Rh5SeTl (P4/mmm, tetragonal) / ML-DFT-r2SCAN / elastic stiffness constant C33: 250 GPa
Y2Mo3O12 (Pba2), Cl on O's site / ML-r2SCAN with HSE06 band edges (remark: further charges may be stable) / E_CBM - E(0/+): 1.12 eV